The numbers that follow are not calculations or measurements: all are machine-learned estimates of what the specified method would give. Some random noise has been added.

Here the relaxed work of separation (impurity left on the energetically preferred surface) for TiN(001)/α-MoB-type MoB(112) with Mg at a coverage of 0.56 ML between film and substrate (remark: not checked against measurements) is given by estimated r2SCAN as about 1.0 J/m².
For Co(0001) on SrO-ended cubic perovskite-type SrTiO3(001) with a sheet density of 1.3e15 O atoms per cm² trapped beneath the film (remark: not checked against measurements), the estimated r2SCAN relaxed work of separation (cost per unit area of detaching the film, with the impurity on the more favourable face) is 0.8 J/m².
The estimated r2SCAN+rVV10 data give the relaxed work of separation (cost per unit area of detaching the film, with the impurity on the more favourable face) for Co(0001) on In2O3(01-12) (corundum structure) with B at 0.13 monolayer coverage between them (remark: this method failed a lab check: a work of adhesion's change between two substrates) as 2.1 J/m².
If you need the work of separation (relaxed, with the impurity staying on whichever surface gives the lower energy) for the Cu3Au(111)/rock salt-type SrO(001) boundary decorated with Mg impurities at 1.1e15 cm⁻² (remark: not checked against measurements), estimated r2SCAN gives 1.0 J/m2.
Property: relaxed adhesion energy (work per area to split the interface, minimized over which surface keeps the impurity); system: Ta(110) in contact with bixbyite-type Sc2O3(110) across an interface containing S at 7.3 atoms per nm² (remark: this method failed a lab check: a work of adhesion's change between two substrates); estimated r2SCAN+rVV10 value: 0.67 J/m2.
Result for La2O3(0001) (A-type sesquioxide structure) covered first with a sheet density of 2.8e14 Si atoms per cm² and then with Cr(110) (remark: not checked against measurements), estimated r2SCAN level, work of adhesion (energy per area to part the interface into relaxed surfaces, leaving the impurity where the energy is lower): 1.1 J/m2.
Here the relaxed separation work (lower of the values for leaving the impurity on the film or on the substrate) for the Sr(111)/anti-CdI2-type Ta2C(01-11) interface after the addition of C at 5.0 atoms per nm² (remark: not checked against measurements) is given by estimated r2SCAN as 2.4 J/m².
According to estimated r2SCAN+rVV10, the work of adhesion (energy per area to part the interface into relaxed surfaces, leaving the impurity where the energy is lower) for Mg(0001) on W-ended CuAl2-type W2B(001) with 3.8 Ti atoms per square nanometre trapped beneath the film (remark: this method has passed no lab check, and failed one on pairs that react) equals 2.5 J/m².
For the work of adhesion (energy per area to part the interface into relaxed surfaces, leaving the impurity where the energy is lower) for the Bi(0001)/W-ended tungsten carbide-type WC(0001) interface with 1.0e15 Cl atoms per square centimetre (remark: not checked against measurements), the estimated r2SCAN value is 0.1 J/m2.
The short answer is that the estimated r2SCAN work of separation after relaxation for the Ag(111)/N-ended ε-Fe2N-type Ta2N(11-21) boundary decorated with H at 0.20 monolayer coverage (remark: not checked against measurements) is 0.9 J/m².
We report the estimated r2SCAN+rVV10 relaxed separation work (lower of the values for leaving the impurity on the film or on the substrate) for the interface between Ta(110) and Pd2Si(10-11) (Fe2P structure) containing a sheet density of 3.5e14 N atoms per cm² (remark: this method has passed no lab check, and failed one on pairs that react) as 2.8 J/m2.
As for the Co(0001)/rock salt-type TiN(110) interface with 1/4 ML of N (remark: this method has passed no lab check, and failed one on pairs that react), the relaxed adhesion energy (work per area to split the interface, minimized over which surface keeps the impurity) with estimated r2SCAN+rVV10 comes out at 2.5 J/m2.
Within estimated r2SCAN+rVV10, the relaxed work of separation (cost per unit area of detaching the film, with the impurity on the more favourable face) for Ag(001) on Nb2O5(111) (B-type pentoxide structure) with 0.50 ML of Cl where the two meet (remark: this method failed a lab check: a work of adhesion's change between two substrates) comes to 0.4 J/m2.
